Machine-learning estimates, not calculations

surrogate HSE06 run on quartz (silica) in P3_221, beryllium–nitrogen defect pair (Be_{i}–N_{O}) finished: binding energy (positive if they attract) (Fermi level at mid-gap) = 4.05 eV
surrogate HSE06 run on wurtzite gallium nitride, beryllium–sodium defect pair (Be_{i}–Na_{Ga}) finished: binding energy (positive if they attract) (between neutral defects) = 7.76 eV
ML-HSE06 run on β-gallium oxide in C2/m, hydrogen–titanium defect pair (H_{i}–Ti_{Ga}) finished: binding energy (positive if they attract) (between neutral defects) = 0.02 eV
ML-predicted HSE06 run on zinc-blende ZnS in F-43m, As on Zn's site next to interstitial Cr finished: binding energy (positive if they attract) (As_Zn(0) + Cr_i(+1) → As_Zn–Cr_i(+1)) = 1.07 eV
estimated HSE06 run on diamond cubic silicon in Fd-3m, vacancy–aluminum defect pair (V_{Si}–Al_{Si}) finished: binding energy (positive if they attract) (Al_Si(-1) + v_Si(+2) → Al_Si–v_Si(+1)) = 1.73 eV
surrogate HSE06 run on fluorite calcium fluoride, potassium–tungsten defect pair (K_{i}–W_{Ca}) finished: binding energy (positive if they attract) (W_Ca(0) + K_i(+1) → W_Ca–K_i(+1)) = 0.38 eV
ML-predicted HSE06 run on monoclinic HfO2 in P21/c, Ag on Hf's site next to interstitial Na finished: binding energy (positive if they attract) (between neutral defects) = 5.53 eV
estimated HSE06 run on beta-silicon carbide, phosphorus–beryllium defect pair (P_{Si}–Be_{Si}) finished: binding energy (positive if they attract) (Fermi level at the conduction band's bottom) = 0.97 eV
ML-estimated HSE06 run on A-type lanthanum oxide, hydrogen–cobalt defect pair (H_{i}–Co_{i}) finished: binding energy (positive if they attract) (Co_i(+1) + H_i(-1) → Co_i–H_i(0)) = 0.44 eV
ML-HSE06 run on alpha-Al2O3 in R-3c, Be on Al's site next to N on O's site finished: binding energy (positive if they attract) (Be_Al(-1) + N_O(0) → Be_Al–N_O(-1)) = 0.22 eV
estimated HSE06 run on IGZO (InGaZnO4) in P2/m, tin–calcium defect pair (Sn_{In}–Ca_{In}), long-range-ordered alloy finished: binding energy (positive if they attract) (Ca_In(-1) + Sn_In(+1) → Ca_In–Sn_In(0)) = 0.4 eV
ML-HSE06 run on w-aluminum nitride, tin–beryllium defect pair (Sn_{Al}–Be_{Al}) finished: binding energy (positive if they attract) (between neutral defects) = 4.39 eV
ML-HSE06 run on bixbyite In2O3 in Ia-3, Mo on In's site next to interstitial Be finished: binding energy (positive if they attract) (Fermi level at mid-gap) = -1.74 eV
ML-estimated HSE06 run on zinc-blende GaAs in F-43m, Se on As's site next to interstitial Li finished: binding energy (positive if they attract) (Se_As(+1) + Li_i(+1) → Se_As–Li_i(+2)) = -0.42 eV
ML-estimated HSE06 run on zinc-blende InP in F-43m, As on In's site next to Sn on In's site finished: binding energy (positive if they attract) (As_In(0) + Sn_In(+1) → As_In–Sn_In(+1)) = 0.14 eV
estimated HSE06 run on 2H-tungsten disulfide in P6_3/mmc, tin–aluminum defect pair (Sn_{W}–Al_{W}) finished: binding energy (positive if they attract) (between neutral defects) = 0.12 eV
ML-estimated HSE06 run on alpha-germanium, chromium–arsenic defect pair (Cr_{i}–As_{Ge}) finished: binding energy (positive if they attract) (As_Ge(+1) + Cr_i(+1) → As_Ge–Cr_i(+2)) = -0.18 eV
estimated HSE06 run on tetragonal rutile tin dioxide, silicon–scandium defect pair (Si_{Sn}–Sc_{Sn}) finished: binding energy (positive if they attract) (Sc_Sn(0) + Si_Sn(0) → Sc_Sn–Si_Sn(0)) = 0.65 eV
ML-estimated HSE06 run on 2H-MoS2 in P63/mmc, Se on S's site next to interstitial O finished: binding energy (positive if they attract) (between neutral defects) = -0.07 eV
ML-HSE06 run on C-type yttrium oxide, yttrium–scandium defect pair (Y_{O}–Sc_{Y}) finished: binding energy (positive if they attract) (Fermi level at the conduction band's bottom) = 0.94 eV
surrogate HSE06 run on baddeleyite (zirconia), tellurium–nitrogen defect pair (Te_{O}–N_{O}) finished: binding energy (positive if they attract) (N_O(+4) + Te_O(+3) → N_O–Te_O(+7)) = 0.18 eV
ML-estimated HSE06 run on rocksalt magnesium oxide, vacancy–yttrium defect pair (V_{Mg}–Y_{Mg}) finished: binding energy (positive if they attract) (Y_Mg(+1) + v_Mg(-2) → Y_Mg–v_Mg(-1)) = 1.12 eV
ML-estimated HSE06 run on cubic scandium oxide, iron–magnesium defect pair (Fe_{i}–Mg_{Sc}) finished: binding energy (positive if they attract) (Mg_Sc(-1) + Fe_i(+2) → Mg_Sc–Fe_i(+1)) = 1.05 eV
ML-predicted HSE06 run on 2H-tungsten diselenide in P6_3/mmc, vacancy–iron defect pair (V_{W}–Fe_{W}) finished: binding energy (positive if they attract) (Fe_W(0) + v_W(-2) → Fe_W–v_W(-2)) = 0.37 eV
surrogate HSE06 run on rhombohedral perovskite lanthanum aluminate, copper–silicon defect pair (Cu_{i}–Si_{La}) finished: binding energy (positive if they attract) (Si_La(+1) + Cu_i(+3) → Si_La–Cu_i(+4)) = 1.11 eV
estimated HSE06 run on beta-silicon nitride, vacancy–arsenic defect pair (V_{Si}–As_{Si}) finished: binding energy (positive if they attract) (Fermi level at the valence band's top) = 0.49 eV
ML-predicted HSE06 run on hafnium silicate (HfSiO4) in I4_1/amd, tungsten–magnesium defect pair (W_{Si}–Mg_{Si}) finished: binding energy (positive if they attract) (Mg_Si(-2) + W_Si(+2) → Mg_Si–W_Si(0)) = 1.44 eV
ML-predicted HSE06 run on C in Fd-3m, Ga on C's site next to a vacancy of C finished: binding energy (positive if they attract) (between neutral defects) = 7.66 eV
ML-estimated HSE06 run on tetragonal strontium titanate in I4/mcm, scandium–lithium defect pair (Sc_{Sr}–Li_{Ti}) finished: binding energy (positive if they attract) (between neutral defects) = 3.27 eV
ML-HSE06 run on zinc-blende ZnSe in F-43m, Ca on Zn's site next to Ge on Zn's site finished: binding energy (positive if they attract) (Ca_Zn(0) + Ge_Zn(0) → Ca_Zn–Ge_Zn(0)) = 0.19 eV
ML-predicted HSE06 run on alpha-quartz germanium dioxide, zirconium–tin defect pair (Zr_{Ge}–Sn_{Ge}) finished: binding energy (positive if they attract) (Sn_Ge(0) + Zr_Ge(+1) → Sn_Ge–Zr_Ge(+1)) = 0.19 eV
estimated HSE06 run on c-boron nitride, iron–carbon defect pair (Fe_{B}–C_{B}) finished: binding energy (positive if they attract) (Fermi level at the conduction band's bottom) = 0.9 eV